# Output of a DFT surrogate for known or invented materials (not simulated directly)

At the ML-r2SCAN+U and HSE06 level, Cs2 Mn1 O4 Si1 (Cmc21, orthorhombic) shows a static dielectric constant of 8.
At the ML-r2SCAN+U and HSE06 level, F1 Mn3 O12 Sr5 (P63/m, hexagonal) shows a static dielectric constant of 11.
According to ML-DFT (r2SCAN), Ba1 Mg2 O3 (Immm, orthorhombic) has a static dielectric constant of 15.
At the ML-r2SCAN and r2SCAN+rVV10 level, Al1 Bi1 O3 (R-3, rhombohedral) shows a static dielectric constant of 10.
According to ML-r2SCAN+U, with HSE06's ε∞, Al2Ga3Fe5As10O30 (R3) has a static dielectric constant of 10.
According to ML-r2SCAN and r2SCAN+rVV10, As2 Cs1 Pa1 (R-3m, rhombohedral) has a static dielectric constant of 20.
At the ML-DFT (r2SCAN) level, F2 Nd2 O6 S1 Se1 (Pnma, orthorhombic) shows a static dielectric constant of 9.
At the ML-r2SCANh level, As4 Mg3 Sc6 Se15 Te3 (R-3, rhombohedral) shows a static dielectric constant of 20.
According to ML-r2SCANh, La1 N3 O16 Pr3 Ta1 (P1, triclinic) has a static dielectric constant of 11.
At the ML-r2SCAN and r2SCAN+rVV10 level, ordered InSb0.5P0.5 (P-4m2, tetragonal) shows a static dielectric constant of 16.
According to ML-HSEsol, Al2 As4 Hg1 Sn1 (P-1, triclinic) has a static dielectric constant of 14.
At the ML-DFT (r2SCAN) level, Cu1 Er1 O8 W2 (P-1, triclinic) shows a static dielectric constant of 17.
According to ML-DFT (r2SCAN), Fe1 Li1 S2 (Cmm2, orthorhombic) has a static dielectric constant of 9.
According to ML-r2SCANh, Cd1 Cu2 O4 (I41/amd, tetragonal) has a static dielectric constant of 10.
At the ML-r2SCAN+U and HSE06 level, Ba2 Fe1 Nb1 O6 (P63/mmc, hexagonal) shows a static dielectric constant of 47.
At the ML-DFT (r2SCAN) level, ScGaFeN3 (Cc) shows a static dielectric constant of 15.
At the ML-r2SCAN+rVV10 level, As2 Cd1 Mg1 Se1 Sr2 (P63mc, hexagonal) shows a static dielectric constant of 14.
According to ML-hybrid DFT (HSE06), Ba2 Ce1 O6 U1 (C2/m, monoclinic) has a static dielectric constant of 23.
According to ML-DFT (r2SCAN), As1 O4 Sc1 (Cmcm, orthorhombic) has a static dielectric constant of 12.
At the ML-r2SCAN+U, with HSE06's ε∞ level, Ba2GeO3 (P21/c) shows a static dielectric constant of 17.
According to ML-r2SCAN+U and HSE06, Ni3 O12 Sr1 Ti4 (Im-3, cubic) has a static dielectric constant of 137.
At the ML-DFT (r2SCAN) level, PbZrO4 (P-1) shows a static dielectric constant of 23.
At the ML-DFT (r2SCAN) level, Ce1 Ge2 O36 Sr18 Ti6 (Fmmm, orthorhombic) shows a static dielectric constant of 39.
According to ML-DFT (r2SCAN), As1 Ca2 O12 W2 Y1 (I41/a, tetragonal) has a static dielectric constant of 13.
At the ML-r2SCANh level, Ba2 O6 Sr1 W1 (P21/c, monoclinic) shows a static dielectric constant of 25.
According to ML-r2SCAN and HSE06, Al6 Nb1 O15 Pb1 Tl1 Zr1 (R3m, rhombohedral) has a static dielectric constant of 23.
According to ML-DFT (r2SCAN), Ni2ZnWO6 (P21/c) has a static dielectric constant of 22.
According to ML-r2SCANh, O33 Ta12 W1 (C2, monoclinic) has a static dielectric constant of 32.
According to ML-r2SCAN and r2SCAN+rVV10, Os1 Ru1 Si4 (Cmce, orthorhombic) has a static dielectric constant of 38.
At the ML-r2SCAN+rVV10 and HSE06 level, PtSiS3 (R-3) shows a static dielectric constant of 8.
According to ML-r2SCAN+U and HSE06, O5 Sc2 Ti1 (C2/m, monoclinic) has a static dielectric constant of 23.
At the ML-DFT (r2SCAN) level, Se5 Sr2 Y2 (Im-3, cubic) shows a static dielectric constant of 13.